Formula & Space group & Method & ħω_p (intraband, unscreened) [eV] \\
\hline
Al8V2InAu4 & P4/mmm, #123 & ML-r2SCAN & 3.84 \\
Mo9Te11 & P6_3/m, #176 & ML-r2SCAN & 0.93 \\
Mn4Ga3Ge & P4/mmm, #123 & ML-r2SCAN & 3.92 \\
Rh3YGa4 & Pm, #6 & ML-r2SCAN & 4.30 \\
TiMnRuRh & F-43m & ML-r2SCAN & 3.64 \\
PdRhAlSi & F-43m, #216 & ML-r2SCAN & 6.45 \\
Sr8Mg16Co3Ge9Bi4 & C2 & ML-r2SCAN & 1.29 \\
Ti2IrN & R-3m, #166 & ML-r2SCAN & 5.31 \\
YZnIr2 & P4/mmm & ML-r2SCAN & 5.76 \\
Sc4NiGe8 & Pmm2, #25 & ML-r2SCAN & 4.23 \\
Ti5NbZn2 & I4/mmm, #139 & ML-r2SCAN & 3.28 \\
LaInSb & P4/nmm, #129 & ML-r2SCAN & 3.94 \\
ordered AuGe0.5Si1.5 & Cm, #8 & ML-r2SCAN & 2.73 \\
BaZrZn11Rh7 & P4/mmm & ML-r2SCAN & 3.48 \\
Ca2PtGe2 & P4/mbm, #127 & ML-r2SCAN & 2.98 \\
La8Mn3Se4F & P6_3/mmc, #194 & ML-r2SCAN+rVV10 & 1.53 \\